A fitted model's guesses for possibly hypothetical materials (not simulated directly):

[ML-r2SCAN] MgAl2C2 (P-3m1): hydrostatic bulk modulus = 144 GPa
[ML-HSE06+SOC] Al0.6875Ga0.3125P/Al0.0625Ga0.9375As0.75P0.25 on AlP0.625Sb0.375(001): estimated first layer's gap = 1.62 eV
[ML-r2SCAN] Ba3AuIn (C2/m): mean sound speed = 1.35 km/s
[ML-r2SCAN] CeNi2P2 (I4/mmm): universal anisotropy index = 0.40
[ML-r2SCAN] Cr5NbW4 (P4/mmm): colour CIELAB (L*) = 81.1
[ML-r2SCAN] BaPbS3 (Pmc21): hole mass (along c) = 1.11 m_e
[ML-HSE06] Zn6GeS8 (P-42m): estimated least direct gap = 2.72 eV
[ML-r2SCAN] KLiCaH4 (Cmcm): distance to the next conduction band = 0.47 eV